Predictions of a model fitted to DFT for possibly hypothetical materials (not calculations)

Calculations on monoclinic SnRhS in P2$_{1}$/c with ML-r²SCAN yield a hole effective mass m$_{h}$* of 0.35 m₀. Calculations on triclinic C$_{2}$H$_{8}$Ag$_{2}$FN$_{5}$O$_{3}$S$_{2}$ in P$\bar{1}$ with ML-r²SCAN+rVV10 yield a hole effective mass m$_{h}$* of 3.6 m₀. Calculations on orthorhombic C$_{4}$H$_{2}$ClIN$_{2}$ in Pnma with ML-r²SCAN+rVV10 yield a hole effective mass m$_{h}$* of 3.12 m₀. With ML-r²SCAN, we obtain for rhombohedral CoLaH$_{6}$ in R$\bar{3}$m a hole effective mass m$_{h}$* of 5.6 m₀. Calculations on SrCuPbCl5 in P-1 with ML-r²SCAN+rVV10 yield a hole effective mass m$_{h}$* of 9.6 m₀. With ML-r²SCAN, we obtain for trigonal AlNiIO$_{6}$ in P$\bar{3}$1c a hole effective mass m$_{h}$* of 7.1 m₀. With ML-r²SCAN, we obtain for triclinic Ga$_{7}$MgK$_{7}$Sb$_{7}$H$_{9}$ in P$\bar{1}$ a hole effective mass m$_{h}$* of 0.74 m₀. Calculations on orthorhombic Li$_{6}$NBr$_{3}$ in Ibca with ML-r²SCAN yield a hole effective mass m$_{h}$* of 13.4 m₀. Calculations on hexagonal S$_{8}$H$_{4}$F$_{6}$B$_{4}$Zn in P6$_{4}$ with ML-r²SCAN+rVV10 yield a hole effective mass m$_{h}$* of 3.9 m₀. With ML-r²SCAN+rVV10, we obtain for triclinic InTl$_{2}$Rb$_{2}$K$_{5}$Br$_{10}$ in P$\bar{1}$ a hole effective mass m$_{h}$* of 4.3 m₀. With ML-r²SCAN, we obtain for rhombohedral Na$_{2}$PdO$_{6}$H$_{6}$ in R$\bar{3}$ a hole effective mass m$_{h}$* of 5.1 m₀. With ML-r²SCAN+rVV10, we obtain for trigonal RbCsSn2Sb2 (rubidium cesium tin antimonide) in No. 156 a hole effective mass m$_{h}$* of 0.300 m₀. Calculations on monoclinic CrPoI in P2/m with ML-r²SCAN+rVV10 yield a hole effective mass m$_{h}$* of 0.72 m₀. Calculations on tetragonal Al$_{3}$Ge$_{6}$N$_{11}$ in P4bm with ML-r²SCAN yield a hole effective mass m$_{h}$* of 1.62 m₀. With ML-r²SCAN, we obtain for tetragonal Ir$_{2}$S$_{3}$ in P$\bar{4}$2$_{1}$m a hole effective mass m$_{h}$* of 0.83 m₀. With ML-r²SCAN+rVV10, we obtain for rhombohedral LiTlS$_{2}$ in R$\bar{3}$m a hole effective mass m$_{h}$* of 0.85 m₀.